Within ML-r2SCAN+rVV10 with HSE06 band edges, a cubic ZrMo₂ (111)/cubic MgAl₂O₄ (111) stack, lattice match 2 (remark: this method failed a lab check) is found to have an electron barrier of 2.37 eV. Within ML-r2SCAN+rVV10, a film of orthorhombic Ca₃Ti₂O₇ (110) on cubic ZnTe (100), lattice match 2 (remark: this method failed a lab check) is found to have a work of separation of 0.72 J/m². Co₄₄Fe₃₄Si₄Zr₁₈ glass was studied in ML-DFT (r2SCAN) (remark: a learned potential made the glass; the modulus is about 15% above a fully relaxed glass's), where its Young's modulus equals 135 GPa. the interface between CoAu and a-Al₂O₃ was studied in ML-DFT (r2SCAN) (remark: a learned potential made the glass), where its unrelaxed work of separation equals 0.64 J/m². Within ML-r2SCAN+rVV10, B₄₃C₄₈N₉ glass (3.259 g/cc) (remark: a learned potential made the glass) is found to have a formation energy of 0.31 eV/atom. the NbPt₂/BeTe (001) interface was studied in ML-DFT (r2SCAN), where its interface energy equals 1.21 J/m². Within ML-DFT (r2SCAN), the (1 0 0) facet of Mn₅Rh₆Zn in Cmmm is found to have a work function of 4.50 eV. Within ML-r2SCAN with HSE06's shift, B₀.₄₄Ga₀.₃Bi₀.₂₃Ta₀.₀₃O₁.₅₃ glass (remark: a learned potential made the glass; this method failed a lab check) is found to have a predicted Tauc gap of 4.38 eV. Within ML-DFT (r2SCAN), Ce₂Al₁₀Ge₄Pt₂C in Pmc2₁ is found to have a shear modulus of 66 GPa. Ca₃Ni₂Ge in P4/mmm was studied in ML-DFT (r2SCAN), where its predicted band gap equals 0.00 eV. Be2AlO2N in P-3m1 was studied in ML-G0W0 with spin-orbit coupling, where its predicted band gap equals 8.06 eV. The (1 0 0) facet of Cu₂Ag in I4/mmm was studied in ML-DFT (r2SCAN), where its surface energy equals 1.35 J/m². Within ML-r2SCAN+rVV10, the point defect V_Cu× in Cu₂HgSiTe₄ in Pnma (copper chemical potential at its upper limit) is found to have a formation energy of 0.01 eV. Cu₂PtTe₆ in C2/m was studied in ML-r2SCAN+rVV10, where its predicted band gap equals 0.00 eV. BiInS₃ in Pnma was studied in ML-r2SCAN and r2SCAN+rVV10, where its static dielectric constant equals 29.5. Within ML-r2SCAN+rVV10, C₃H₇NO₄ in Pna2₁ is found to have a hole mass of 7.6 m_e. The point defect V_Sb in ZnIn₂SnSb₄ in I4̄2m was studied in ML-DD-RSH-CAM (remark: further charges may be stable), where its transition level above valence band (+1/0) equals 0.30 eV. Within ML-r2SCAN+rVV10 with HSE06 band edges, Pd(111) on NaF(110) (rock salt structure) is found to have an electron barrier of 4.27 eV. Within ML-DFT (r2SCAN), NpFeB₄ in P6/mmm is found to have a resistivity at 300 K of 32.3 μΩ cm. NaZn(MnO₄)F·2H₂O in P2₁/m was studied in ML-DFT (r2SCAN), where its static dielectric constant equals 9.6. Rh alloyed with Be (T = 750 K) was studied in ML-DFT (r2SCAN), where its free energy of segregation to grain boundaries equals -0.59 eV. Ba₆SrMg₂Al₆O₁₈ in R3̄m was studied in ML-hybrid DFT (HSE06), where its predicted band gap equals 5.61 eV. Within ML-DFT (r2SCAN), SrAu₂Ga₅ in Immm is found to have a bulk modulus of 72 GPa. the Zn/AlGaSb₂ (001) interface was studied in ML-r2SCAN with HSE06 band edges (remark: this method failed a lab check), where its electron barrier equals 0.56 eV.